Estimates for ideal, clean interfaces

We ran ML-predicted r2SCAN+rVV10 on fcc Pd(110) on a cubic ZnSe(110) substrate (remark: this method failed a lab check: work of separation) and found that its work of interfacial separation is 1.98 J/m^2. When orthorhombic IrGe(001) on a β-Ta2N(10-10) substrate is calculated with ML-predicted r2SCAN+rVV10, the work of interfacial separation is 3.77 J/m^2. We ran ML-predicted r2SCAN+rVV10 on cubic SrN2O6(110) on a β-Ba2TiO4(10-1) substrate and found that its work of interfacial separation is 0.81 J/m^2. We ran ML-predicted r2SCAN+rVV10 on Fm-3m DyH2(110) on Fd-3m LuIr2(110) and found that its work of interfacial separation is 3.09 J/m^2. When hexagonal AlB2(10-11) on a rhombohedral RbSmSe2(10-14) substrate is calculated with ML-predicted r2SCAN+rVV10 (remark: this method failed a lab check: work of separation), the work of interfacial separation is 0.74 J/m^2. When tetragonal HfO2(100) on a ferroelectric orthorhombic ZrO2(110) substrate is calculated with ML-predicted r2SCAN+rVV10, the work of interfacial separation is 3.89 J/m^2. When orthorhombic Mo2C(010) on an α-GaGeTe(0001) substrate is calculated with ML-predicted r2SCAN+rVV10 (remark: this method failed a lab check: work of separation), the work of interfacial separation is 1.51 J/m^2. We ran ML-predicted r2SCAN+rVV10 on Ni(001) in contact with Y2O3(110) (remark: this method failed a lab check: a work of adhesion's change between two substrates) and found that its work of separation (WoS) is 1.66 J/m^2. When rhombohedral LiPb(10-11) on a CsCl-type NdZn(110) substrate is calculated with ML-predicted r2SCAN+rVV10, the work of interfacial separation is 1.65 J/m^2. We ran ML-predicted r2SCAN+rVV10 on trigonal Ta2C(0001) on a rhombohedral PrAlO3(11-20) substrate (remark: this method failed a lab check: work of separation) and found that its work of interfacial separation is 2.43 J/m^2. When monoclinic Sc2Si2O7(110) on a cubic CeO2(111) substrate is calculated with ML-predicted r2SCAN+rVV10, the work of interfacial separation is 1.48 J/m^2. When bcc Nb(110) on a rhombohedral RbLuO2(10-14) substrate is calculated with ML-predicted r2SCAN+rVV10 (remark: this method failed a lab check: work of separation), the work of interfacial separation is 0.9 J/m^2. We ran ML-predicted r2SCAN+rVV10 on Fd-3m Ge(110) on I4/mmm Sm2O2Te(103) and found that its work of interfacial separation is 0.95 J/m^2. When P63/mmc Co(10-10) on Ibam Ti6Ge5(011) is calculated with ML-predicted r2SCAN+rVV10, the work of interfacial separation is 3.94 J/m^2. When P4/mmm FePt(001) on R-3m KLaO2(0001) is calculated with ML-predicted r2SCAN+rVV10 (remark: this method failed a lab check: work of separation), the work of interfacial separation is 0.54 J/m^2. We ran ML-predicted r2SCAN+rVV10 on orthorhombic BaPd(010) on a hexagonal MoC(11-20) substrate and found that its work of interfacial separation is 1.41 J/m^2.